ML estimates for known or invented materials (not calculations).

ML-r²SCAN run on melt-quenched amorphous silicon germanium oxide (Ge/(Si+Ge) = 0.24) (remark: a learned potential made the glass) finished: total dielectric constant (electronic + ionic) = 4.2